Predictions of a model fitted to DFT for real and hypothetical materials (not calculations).

Formula  Space group  Case  Theory  Result
orthorhombic Pd8ZnBi2(001)  Immm, No. 71  -  an ML model of the study of adsorption in HSE06+D4 (starting from r2SCAN+rVV10's structures)  ΔE_ads(CO) at the HSE06-D4 level -1.83 eV
tetragonal SnIr2O6(001)  P4_2/mnm, No. 136  -  ML-RPBE  DFT-RPBE adsorption energy E_ads of N 1.75 eV
ScTa2CN2  R-3m  (10-17) surface  ML-r2SCAN meta-GGA  DFT-r2SCAN CH3 adsorption energy -0.23 eV
Ti2AgAl  P4/mmm  (100) surface  an ML model of the study of adsorption in HSE06 (starting from r2SCAN's structures)  H adsorption energy (HSE06) -0.91 eV